Estimates for ideal, clean interfaces

With ML-predicted r2SCAN+rVV10, we obtain for Fm-3m Ni(100) on P4132 Ta3Al2C(100) a W_sep of 4.71 J m⁻².
Calculations on tetragonal MnIr (110)/rutile RuO2 (100) with ML-predicted r2SCAN+rVV10 yield a W_sep of 3.35 J m⁻².
With ML-predicted r2SCAN+rVV10, we obtain for Fm-3m Ca(100) on P6222 NbSi2(10-10) a W_sep of 2.24 J m⁻².
Calculations on B2 TiTc (110)/α-Al (100) with ML-predicted r2SCAN+rVV10 yield a W_sep of 4.09 J m⁻².
With ML-predicted r2SCAN+rVV10, we obtain for hexagonal Pt2Ge (10-10)/α-MoGe2 (101) a W_sep of 3.26 J m⁻².
With ML-predicted r2SCAN+rVV10, we obtain for orthorhombic RuB2 (001)/monoclinic SrGa4O7 (100) (remark: this method failed a lab check: work of separation) a W_sep of 2.55 J m⁻².
With ML-predicted r2SCAN+rVV10, we obtain for tetragonal TiAl3 (112)/monoclinic Y2MoO6 (010) (remark: this method failed a lab check: work of separation) a W_sep of 2.18 J m⁻².
Calculations on orthorhombic Pd3Te2 (110)/tetragonal MnF2 (110) with ML-predicted r2SCAN+rVV10 (remark: this method failed a lab check: work of separation) yield a W_sep of 0.52 J m⁻².
With ML-predicted r2SCAN+rVV10, we obtain for hexagonal Hf (10-11)/D88 Ti5Si3 (10-11) a W_sep of 3.82 J m⁻².
Calculations on cubic ScPt3 (100)/cubic ScPd3 (111) with ML-predicted r2SCAN+rVV10 yield a W_sep of 3.51 J m⁻².
Calculations on cubic Nb3Ge (111)/rhombohedral Bi2Te3 (0001) with ML-predicted r2SCAN+rVV10 (remark: this method failed a lab check: work of separation) yield a W_sep of 2.15 J m⁻².
With ML-predicted r2SCAN+rVV10, we obtain for orthorhombic RuB2 (110)/cubic Ca3BiN (110) (remark: this method failed a lab check: work of separation) a W_sep of 1.41 J m⁻².
Calculations on hexagonal WN (0001)/hexagonal Ru7B3 (0001) with ML-predicted r2SCAN+rVV10 yield a W_sep of 6.84 J m⁻².
With ML-predicted r2SCAN+rVV10, we obtain for Pm-3m HoRh(111) on Fm-3m ErAs(100) a W_sep of 2.09 J m⁻².
With ML-predicted r2SCAN+rVV10, we obtain for perovskite Ti3AlN (100)/cubic antiperovskite Ca3PN (100) (remark: this method failed a lab check: work of separation) a W_sep of 1.69 J m⁻².
With ML-predicted r2SCAN+rVV10, we obtain for I4/mmm NbPd3(101) on Pnma SnS(100) (remark: this method failed a lab check: work of separation) a W_sep of 2.79 J m⁻².
Calculations on cubic Ir (111)/fcc Co (100) with ML-predicted r2SCAN+rVV10 yield a W_sep of 4.91 J m⁻².
With ML-predicted r2SCAN+rVV10, we obtain for cubic YH2 (110)/tetragonal MnIr (110) a W_sep of 2.58 J m⁻².
Calculations on trigonal Ta2C (0001)/orthorhombic Pt2Ge3 (100) with ML-predicted r2SCAN+rVV10 yield a W_sep of 3.98 J m⁻².
With ML-predicted r2SCAN+rVV10, we obtain for tetragonal Hf2Ge (211)/orthorhombic Co2Si (001) a W_sep of 3.9 J m⁻².
Calculations on bcc Na (100)/hexagonal Ta4AlC3 (0001) with ML-predicted r2SCAN+rVV10 yield a W_sep of 1.34 J m⁻².
Calculations on rhombohedral Zr3O (0001)/orthorhombic AuSn4 (110) with ML-predicted r2SCAN+rVV10 yield a W_sep of 2.89 J m⁻².
Calculations on tetragonal Ba3TiS5 (001)/cubic LaP (100) with ML-predicted r2SCAN+rVV10 yield a W_sep of 0.61 J m⁻².
Calculations on hexagonal Ho (0001)/monoclinic Pt3Si (110) with ML-predicted r2SCAN+rVV10 yield a W_sep of 4.4 J m⁻².